Rough figures, taken from calculations and perturbed at random.

Based on approximate r2SCAN meta-GGA, the dopant–vacancy binding energy (positive for a bound pair) for Al-vacancy-assisted migration of Al-site Pt in Al (Fm-3m, fcc) is estimated at about 0.1 eV.
For the conduction band offset (BiITe relative to GaS) for the 2D heterostructure BiITe/GaS, the approximate r2SCAN+rVV10 with HSE06 band edges value is about -0.85 eV.
If you need the migration energy barrier along the [0 1 0] direction for interstitial Ta (Ta(i)) diffusion in aluminum oxide Al2O3 (C2/m, θ-phase, charge state +5) (remark: r2SCAN's barrier changed by +0.77 eV from the smaller supercell to the larger, so it may not be converged in the cell's size; In r2SCAN a form with the displaced host atom further from the guest, or the host further rearranged, lies up to 0.3 eV below the lowest compact form; The r2SCAN search in 240 sites also met a path whose top is at only about 2.1 eV), approximate r2SCAN meta-GGA gives about 2.35 eV.
The binding energy of the complex (energy cost of separating the pair) for (N(O)–V(O))^- from N(O)^- + V(O)^0 for a defect pair of an O vacancy and N incorporated on the O sublattice in alpha-Al2O3, according to approximate PBE0, is 0.3 eV.
The approximate r2SCAN meta-GGA value of the lowest calculated energy vs. the NN pair (charge 0, separation 3.85 Å) for Al on Si's site next to Sb on Si's site in diamond cubic Si (Fd-3m) is about 0.38 eV.
Q: What is the approximate r2SCAN meta-GGA bulk-to-interface segregation energy ΔE_seg (GaAs bulk reference) for Sc in place of Al or Ga at the interface of Al0.5Ga0.5As on GaAs(001) (0.78×10¹⁴ per cm²)? A: -0.1 eV.
For a system consisting of a Σ13(320) grain boundary in Ir with Cl for its roomy atom, the approximate HSE06 (Ansatz, on a learned potential's structure, coarse mesh) segregation energy per defect is -3.60 eV.
The short answer is that the approximate r2SCAN meta-GGA impurity transfer energy from bulk In0.5Ga0.5As to bulk In0.5Al0.5As for H as an interstitial at the interface of In0.5Al0.5As on In0.5Ga0.5As(001) (1.44×10¹⁴ per cm²) is about 0.28 eV.
The approximate r2SCAN with HSE06 band edges result for the E_F − E_v at the interface of MoNi3 on 4H-SiC(000-1) (remark: this method failed its lab check) is about 1.50 eV.
